Machine-learning estimates, not calculations

Task: estimate the surrogate r2SCAN+rVV10 result for PtCoO$_2$ (0001) [R-3m] on dinickel germanide (001) [Pnma].
Answer: work of separation 5.07 J/m²

Q: What does surrogate r2SCAN+rVV10 give for gallium oxide (0001) [R-3c] on disilicon dinitride oxide (010) [Cmc2$_1$]?
A: The work of separation is 2.55 J/m².

Task: estimate the surrogate r2SCAN+rVV10 result for zirconium dodecaboride (100) [Fm-3m] on titanium dioxide (112) [I4$_1$/amd] (remark: this method failed a lab check: work of separation).
Answer: work of separation 1.74 J/m²

Q: What does surrogate r2SCAN+rVV10 give for thallium bismuth telluride (0001) [R-3m] on zinc metatitanate (0001) [R-3]?
A: The work of separation is 0.37 J/m².

Task: estimate the surrogate r2SCAN+rVV10 result for Im-3m Nb(110) on I4/mmm Ca2ZnN2(110) (remark: this method failed a lab check: work of separation).
Answer: work of separation 2.61 J/m²

Q: What does surrogate r2SCAN+rVV10 give for indium (110) [I4/mmm] on manganese selenide (100) [Fm-3m] (remark: this method failed a lab check: work of separation)?
A: The work of separation is 0.67 J/m².

Task: estimate the surrogate r2SCAN+rVV10 result for praseodymium hexaboride (111) [Pm-3m] on SrHg (110) [Pm-3m].
Answer: work of separation 1.31 J/m²

Q: What does surrogate r2SCAN+rVV10 give for platinum digermanide (110) [Pnnm] on titanium diselenide (0001) [P-3m1]?
A: The work of separation is 0.45 J/m².

Task: estimate the surrogate r2SCAN+rVV10 result for P63/mmc Ti2GaC(10-10) on Fm-3m PbSe(110) (remark: this method failed a lab check: work of separation).
Answer: work of separation 1.16 J/m²

Q: What does surrogate r2SCAN+rVV10 give for gold (001) deposited on hafnium disilicide (101) (C49 type) (remark: this method has passed no lab check, and failed one on pairs that react)?
A: The work of separation is 2.59 J/m².

Q: What does surrogate r2SCAN+rVV10 give for thallium bismuth sulfide (0001) [R-3m] on sodium bromide (100) [Fm-3m]?
A: The work of separation is 0.19 J/m².

Task: estimate the surrogate r2SCAN+rVV10 result for zirconium dihydride (112) [I4/mmm] on Co$_2$AlSi$_2$ (0001) [P-3m1].
Answer: work of separation 2.66 J/m²

Q: What does surrogate r2SCAN+rVV10 give for LaPd$_3$ (111) [Pm-3m] on YAg (110) [Pm-3m]?
A: The work of separation is 2.59 J/m².

Q: What does surrogate r2SCAN+rVV10 give for YCuO$_2$ (11-20) [P6$_3$/mmc] on germanium dioxide (110) [P4$_2$/mnm]?
A: The work of separation is 1.21 J/m².

Task: estimate the surrogate r2SCAN+rVV10 result for PrMg (111) [Pm-3m] on TaRu (110) [P4/mmm].
Answer: work of separation 2.9 J/m²

Q: What does surrogate r2SCAN+rVV10 give for silver indium selenide (110) [I-42d] on bismuth selenide (0001) [R-3m]?
A: The work of separation is 0.2 J/m².

Task: estimate the surrogate r2SCAN+rVV10 result for pentamolybdenum trisilicide (110) [I4/mcm] on Mo$_3$Ge (100) [Pm-3n].
Answer: work of separation 4.04 J/m²

Task: estimate the surrogate r2SCAN+rVV10 result for ZrRh$_3$ (100) [Pm-3m] on zinc indium selenide (100) [I-4] (remark: this method failed a lab check: work of separation).
Answer: work of separation 2.39 J/m²

Task: estimate the surrogate r2SCAN+rVV10 result for Cu$_6$Sn$_5$ (001) [C2/c] on LuRh$_2$ (100) [Fd-3m].
Answer: work of separation 3.39 J/m²

Q: What does surrogate r2SCAN+rVV10 give for calcium (111) deposited on zinc metatitanate (0001) (ilmenite type) (remark: this method failed a lab check: a work of adhesion's change between two substrates)?
A: The work of separation is 2.2 J/m².

Q: What does surrogate r2SCAN+rVV10 give for vanadium nitride (100) [Fm-3m] on CdZnTe$_2$ (100) [P-4m2] [zincblende (110)] (remark: this method failed a lab check: work of separation)?
A: The work of separation is 0.47 J/m².

Task: estimate the surrogate r2SCAN+rVV10 result for carbon (0001) [P6$_3$/mmc] on Ca$_4$As$_2$O (101) [I4/mmm] (remark: this method failed a lab check: work of separation).
Answer: work of separation 0.42 J/m²

Q: What does surrogate r2SCAN+rVV10 give for Zr$_9$S$_2$ (101) [I4$_1$/amd] on aluminum (111) [Fm-3m]?
A: The work of separation is 3.08 J/m².

Q: What does surrogate r2SCAN+rVV10 give for TiAlN$_2$ (110) [P4/mmm] [rock salt (100)] on YCu$_5$ (0001) [P6/mmm]?
A: The work of separation is 1.8 J/m².

Task: estimate the surrogate r2SCAN+rVV10 result for Pm-3n Nb3Pt(110) on Fd-3m YPt2(110).
Answer: work of separation 4.67 J/m²

Task: estimate the surrogate r2SCAN+rVV10 result for Fdd2 Y3Ge5(001) on P4mm BaTiO3(100) (remark: this method failed a lab check: work of separation).
Answer: work of separation 1.26 J/m²

Task: estimate the surrogate r2SCAN+rVV10 result for P63/mmc Ru(10-10) on Fm-3m CaO(100) (remark: this method failed a lab check: work of separation).
Answer: work of separation 1.16 J/m²

Q: What does surrogate r2SCAN+rVV10 give for iridium oxide (110) [P4$_2$/mnm] on Ni$_3$Sn$_4$ (001) [C2/m]?
A: The work of separation is 2.36 J/m².

Q: What does surrogate r2SCAN+rVV10 give for Cr$_5$B$_3$ (101) [I4/mcm] on CZTS (100) [I-4] (remark: this method failed a lab check: work of separation)?
A: The work of separation is 2.91 J/m².

Q: What does surrogate r2SCAN+rVV10 give for Fd-3m LuRh2(110) on P4/mmm MnIr(112)?
A: The work of separation is 4.58 J/m².

Q: What does surrogate r2SCAN+rVV10 give for Fm-3m Au(110) on Im-3m Mo(100)?
A: The work of separation is 3.79 J/m².

Q: What does surrogate r2SCAN+rVV10 give for R-3m As(0001) on P3121 Se(10-10) (remark: this method failed a lab check: work of separation)?
A: The work of separation is 0.31 J/m².